Surrogate-model predictions

Within ML-predicted r²SCAN+rVV10, cubic GaAs(110) deposited on tetragonal CuGaSe₂(101) is found to have a separation work of 0.62 J m-2.
cubic ErMg(110) deposited on cubic Rb₂TeCl₆(100) was studied in ML-predicted r²SCAN+rVV10 (remark: this method failed a lab check: work of separation), where its separation work equals 1.07 J m-2.
Within ML-predicted r²SCAN+rVV10, the interface between La(001) and LiF(001) (rock salt type) (remark: this method failed a lab check: a work of adhesion's change between two substrates) is found to have an ideal work of separation (W_sep) of 0.28 J m-2.
Within ML-predicted r²SCAN+rVV10, cubic LaPd₃(111) deposited on tetragonal Hf₂Ge(112) is found to have a separation work of 3.27 J m-2.
Within ML-predicted r²SCAN+rVV10, cubic ScAl₃(110) deposited on cubic Nb₃Pt(110) is found to have a separation work of 4.48 J m-2.
Within ML-predicted r²SCAN+rVV10, tetragonal VNi₃(101) deposited on cubic PtIn₂(111) is found to have a separation work of 3.23 J m-2.
hexagonal NbAu₂(101̄1) deposited on tetragonal Mo₂N(101) was studied in ML-predicted r²SCAN+rVV10, where its separation work equals 4.06 J m-2.
the interface between Pb(001) and Zr-terminated SrZrO₃(101) (orthorhombic perovskite type) was studied in ML-predicted r²SCAN+rVV10 (remark: this method failed a lab check: a work of adhesion's change between two substrates), where its ideal work of separation (W_sep) equals 0.6 J m-2.
tetragonal In(101) deposited on cubic MgCu₂(100) was studied in ML-predicted r²SCAN+rVV10, where its separation work equals 2.04 J m-2.
Within ML-predicted r²SCAN+rVV10, hexagonal Zr(101̄1) deposited on cubic HfC(100) is found to have a separation work of 3.23 J m-2.
hexagonal Ti₂AlC(0001) deposited on cubic PrB₆(111) was studied in ML-predicted r²SCAN+rVV10, where its separation work equals 3.95 J m-2.
cubic ScAl₃(111) deposited on cubic ThRh₃(111) was studied in ML-predicted r²SCAN+rVV10, where its separation work equals 4.02 J m-2.
orthorhombic Ir₃Si₄(100) deposited on cubic Ta(110) was studied in ML-predicted r²SCAN+rVV10, where its separation work equals 4.28 J m-2.
Within ML-predicted r²SCAN+rVV10, rhombohedral CuAlO₂(011̄2) deposited on orthorhombic LaInO₃(001) is found to have a separation work of 1.67 J m-2.
Within ML-predicted r²SCAN+rVV10, cubic Pd(111) deposited on hexagonal NbGe₂(101̄0) is found to have a separation work of 3.75 J m-2.
Within ML-predicted r²SCAN+rVV10, Pnma ScAlO3(110) on P63/mmc BN(0001) is found to have a separation work of 0.42 J m-2.
Within ML-predicted r²SCAN+rVV10, tetragonal In(110) deposited on tetragonal CaGeN₂(110) (remark: this method failed a lab check: work of separation) is found to have a separation work of 0.97 J m-2.
orthorhombic Sb₂S₃(100) deposited on orthorhombic ZnGeN₂(010) was studied in ML-predicted r²SCAN+rVV10, where its separation work equals 0.62 J m-2.
W(100) (Pm3̄n) deposited on SiO₂(100) (P4₁2₁2) was studied in ML-predicted r²SCAN+rVV10 (remark: this method failed a lab check: work of separation), where its separation work equals 2.78 J m-2.
Within ML-predicted r²SCAN+rVV10, tetragonal Pt₂Si(101) deposited on cubic Pt(100) is found to have a separation work of 3.43 J m-2.
hexagonal Pt₂Si₃(0001) deposited on hexagonal Hf₃Al₃C₅(0001) was studied in ML-predicted r²SCAN+rVV10, where its separation work equals 3.03 J m-2.
Within ML-predicted r²SCAN+rVV10, R-3m RbSmSe2(0001) on Fm-3m Xe(100) is found to have a separation work of 0.11 J m-2.
Within ML-predicted r²SCAN+rVV10, cubic Ti₃AlN(100) deposited on orthorhombic SrSn(111) is found to have a separation work of 1.58 J m-2.
P63/mmc Er(10-10) on Immm Ti3B4(001) was studied in ML-predicted r²SCAN+rVV10, where its separation work equals 2.64 J m-2.